Values estimated by a neural network (not simulated directly)

We ran ML-r2SCAN on a learned potential's paths on Sn migration by the vacancy mechanism in NiRhZnSn (space group F-43m) (path: the easiest) and found that its migration energy is 0.79 eV.